These calculated values have been blurred a little, so none is exact

{"formula": "monoclinic HfO2", "sg": "P21/c", "case": "Sn on Hf's site next to Ti on Hf's site", "xc": "approximate HSE06 hybrid DFT", "charge-state transition level (+1/0) referenced to the VBM [eV]": 0.15}